# Estimates from a network trained on simulations for materials that may not exist

Within ML-r²SCAN+rVV10 with HSE06 band edges, Pd(001) deposited on SrO(001) is found to have an n-type Schottky barrier of 2.67 eV.
Within ML-r²SCAN+rVV10 with HSE06 band edges, Nb(110) deposited on PbWO4(101) is found to have an n-type Schottky barrier of 1.25 eV.
Within ML-r²SCAN+rVV10 with HSE06 band edges, TiAl(101) deposited on SrMoO4(112) is found to have an n-type Schottky barrier of 0.67 eV.
Within ML-r²SCAN+rVV10 with HSE06 band edges, Bi(0001) deposited on K-terminated KMgF3(001) is found to have an n-type Schottky barrier of 5.53 eV.
Within ML-r²SCAN+rVV10 with HSE06 band edges, Mg(0001) on CaF2(111) (fluorite structure) is found to have an n-type Schottky barrier of 2.46 eV.
Pt(001) deposited on Zr-terminated CaZrO3(010) was studied in ML-r²SCAN+rVV10 with HSE06 band edges, where its n-type Schottky barrier equals 3.03 eV.
Within ML-r²SCAN+rVV10 with HSE06 band edges, Pd(111) on SiC(11−20) (4H structure) is found to have an n-type Schottky barrier of 1.77 eV.
Within ML-r²SCAN+rVV10 with HSE06 band edges, Cu3Au(111) deposited on tetragonal zirconia-type ZrO2(101) is found to have an n-type Schottky barrier of 1.75 eV.